Machine-learning estimates, not calculations

crystal	symmetry	system	method	remark	(3+/2+) defect level above the top of the valence band [eV]
4H-SiC	P63mc	Y on C's site next to interstitial Mn	ML-predicted HSE06	shallow levels aren't counted	0.44